Surrogate-model predictions

formula & space group & system & functional & remark & result \\
\hline
zinc-blende GaP & - & P_Ga-Be_i pair & ML-estimated HSE06 & - & energy released by the reaction P_Ga(0) + Be_i(0) → P_Ga–Be_i(0) 1.69 eV \\
α-Al2O3 & - & complex of Li substituting for Al and the Al vacancy & estimated HSE06 & shallow levels aren't counted & position of the -3/-4 level above the VBM 2.56 eV \\
HfO2 & - & Si_int [0], monoclinic & ML-estimated r2SCAN & - & diffusion barrier 2.25 eV \\
Ge & Fd-3m & Ta atom at an interstitial site, q = +1, diamond-cubic & surrogate HSE06 & - & migration barrier 1.59 eV \\
4H-SiC & - & one C atom in an interstitial position paired with Sn substituting for C at nearest-neighbour distance & ML-estimated HSE06 & shallow levels aren't counted & transition level above valence band (0/-1) 2.67 eV \\
wurtzite AlN & P63mc & one Lu atom in place of a host Al atom and Ca substituting for Al on neighbouring sites & ML-predicted HSE06 & - & binding energy (positive if they attract) (Ca_Al(-1) + Lu_Al(0) → Ca_Al–Lu_Al(-1)) -0.07 eV \\
C & Fd-3m & S on C's site next to interstitial Cu & estimated HSE06 & shallow levels aren't counted & transition level above valence band (+3/+2) 0.48 eV \\
rock-salt MgO & - & nearest-neighbour pair of one Cu atom in place of a host Mg atom and substitutional S on the O site & surrogate HSE06 & - & binding energy with the Fermi level at the conduction band's bottom 0.88 eV \\